Neural-network predictions:

## Ca3Co2Zn2As4 (P-3m1, trigonal)
ML-r2SCAN results
bulk modulus B0: 68 GPa

## (010) Ca2Pd2Ag surface (C2/c, monoclinic)
ML-r2SCAN results
surface energy σ: 0.9 J/m^2

## 2L-AlNH3F3
ML-r2SCAN+rVV10 results
remark: this method failed a lab check
energy per unit area required to separate the layers: 0.58 J/m^2

## PbBiOx glass (Pb:Bi = 52:48)
ML-r2SCAN+rVV10 results
remark: a learned potential made the glass
dens.: 8.2 g cm⁻³

## non-crystalline Co–Ta–B (85 at.% Co, 8 at.% Ta and 7 at.% B)
ML-r2SCAN results
remark: a learned potential made the glass
dens.: 9.8 g cm⁻³

## In(110)/MgF2(110)
ML-r2SCAN+rVV10 results
remark: this method failed a lab check
work per unit area to separate the interface into two free surfaces: 0.3 J/m^2

## Eu2PtGe3 (P6/mmm), Pt and Ge on each other's sites, charge: 0
ML-r2SCAN results
swap energy ΔE_swap for two nearby atoms: 0.9 eV

## P63/mmc V2GaC(0001) on P63/mmc MoSe2(0001)
ML-r2SCAN+rVV10 with HSE06 band edges results
remark: this method failed a lab check
n-type barrier height: 0.6 eV

## (201) RaSr3Be3Bi3H5 surface (Pnma, orthorhombic), from the bulk band edges
ML-r2SCAN results
VBM depth below vacuum: 3.6 eV

## Ca4HfZrZn6 (Fmmm, orthorhombic)
ML-r2SCAN results
formation energy per atom: -0.2 eV/atom

## HgVO3 (R3c, rhombohedral)
ML-r2SCAN results
static dielectric constant ε0: 32

## amorphous Hf41Cu37Ta22 oxide
ML-r2SCAN+rVV10 results
remark: a learned potential made the glass
modulus of elasticity: 113 GPa

## (100) Hf4GaGe7 surface (I-4m2, tetragonal)
ML-r2SCAN results
electron work function: 4.4 eV

## Si3O3(PO4)2 (P-1)
ML-r2SCANh results
optical dielectric constant: 2.3

## Cs4Mg3H10 (Cmce, orthorhombic), substitutional iron impurity at the magnesium site
ML-HSE06 results
remark: further charges may be stable
E(−1/0) - E_VBM: 3.4 eV

## K2SiTe5 (I4/mcm, tetragonal), neutral tellurium vacancy, Te-rich
ML-r2SCAN results
E_f: 0.6 eV

## (10-10) Ir4Cu3 surface (P6/mmm, hexagonal)
an ML model of the study of adsorption in HSE06 (starting from r2SCAN's structures) results
hybrid-DFT (HSE06) adsorption energy for *S: -2.2 eV

## (100) AgCdSbS4 surface (I-4, tetragonal)
ML-r2SCAN+rVV10 results
VBM depth below vacuum: 6.2 eV

## LiAg2PS4 (Pmn21)
ML-HSE06 results
predicted Eg: 2.8 eV

## Hg8Mg3MnSe12 (P-421m, tetragonal)
ML-r2SCAN+rVV10 results
shear modulus: 14 GPa

## Al2WO6 (P42/mnm, tetragonal)
ML-r2SCAN results
electron band mass: 1.1 m₀

## La3Ga5 (Cmcm), Ga and La on each other's sites, charge: 0
ML-r2SCAN results
swap energy ΔE_swap for two nearby atoms: 3.0 eV

## Mg10Zr5Se8O12 (Pca21), (010) surface
ML-r2SCAN+U results
VBM depth below vacuum: 5.6 eV

## SiMgTaOx glass (Si:Mg:Ta = 88:10:2)
ML-r2SCAN results
remark: a learned potential made the glass
predicted bandgap with tail states: 4.5 eV

## LaPd6P4 (P-6m2, hexagonal)
ML-PBEsol results
shear modulus: 41 GPa

## K(110) on Y2SiO5(001) (X2 oxyorthosilicate structure)
ML-r2SCAN+rVV10 with HSE06 band edges results
n-type barrier height: 1.9 eV

## hexagonal Co(0001)/KI(110) contact
ML-r2SCAN+rVV10 with HSE06 band edges results
remark: this method failed a lab check
n-type barrier height: 1.6 eV

## AlGeOx glass (Al:Ge = 53:47)
ML-HSE06 results
remark: a learned potential made the glass
predicted bandgap with tail states: 4.8 eV

## Zr2Ag/AlAs(001) contact
ML-r2SCAN results
areal energy density of the interface: -0.2 J/m^2

## Ni8Zn3CoSi8O28 (P-4, tetragonal)
ML-r2SCAN+U results
bulk modulus B0: 142 GPa

## Sc4Mg2N (I4/mmm)
ML-r2SCAN results
ωp: 2.0 eV

## Zr2Cu3 (I4/mmm)
ML-r2SCAN results
shear modulus: 41 GPa